A fitted model's guesses for possibly hypothetical materials (not first-principles results).

MgGeP2(001) (I-42d) with an In4Se3(010) (Pnnm) overlayer by ML-r2SCAN+rVV10 with HSE06 band edges => CBM of In4Se3 relative to MgGeP2 -0.92 eV
InMgZn11 [C2/m, No. 12] by ML-r²SCAN => √⟨v_F²⟩ 10.0 ×10⁵ m/s
ZrAg2Pt6 [C2/m] by ML-r²SCAN => bulk resistivity × electron mean free path 16.8 ×10⁻¹⁶ Ω m²
As2YZr [R-3m, No. 166] by ML-r²SCAN => density ρ 6.20 g/cm³
F6MnSn [C2/m, No. 12] by ML-r2SCAN+rVV10 => valence-band separation E_v1 − E_v2 0.516 eV
ordered CsK0.5Rb0.5AcAgCl6 [P-4, No. 81] by ML-GW (G₀W₀@r2SCAN) => predicted smallest direct band-gap energy E_g,dir 6.15 eV
Si3IrPt2 [Cmmm] by ML-r²SCAN => √⟨v_F²⟩ 7.61 ×10⁵ m/s
AsInO7Y2 [Imma, No. 74] by ML-r2SCAN shifted to the HSE06 gap => absorption threshold for vertical transitions at α = 1 μm⁻¹ 4.62 eV
Zr6NiRh2 [P-62m] by ML-r²SCAN => DOS at the Fermi level 0.99 per eV per atom
HfLiNTe [P4/mmm, No. 123] by ML-r²SCAN => cohesive energy with SOC 4.88 eV per atom
HfRhSb4 [F-43m] by ML-r²SCAN => elastic stiffness C11 145 GPa
Ga2Ta2Zr [P4/mbm, No. 127] by ML-r²SCAN => unscreened Drude plasma frequency ħω_p 4.41 eV
Ga2Se2Te [I41md] by ML-r2SCAN+rVV10 => width of the widest forbidden frequency range between phonon bands 20 cm⁻¹
As2BaMg2 [P-3m1, No. 164], at 300 K by ML-r²SCAN => thermal diffusivity α (lattice only) 4.8 mm²/s
ClCuF5K [R3, No. 146] by ML-r2SCAN+U => volume magnetization μ_0M 0.004 T
MnPd3Sc2Sn5Sr2 [I4/mmm, No. 139] by ML-r²SCAN => cell volume per atom 23.5 Å3/atom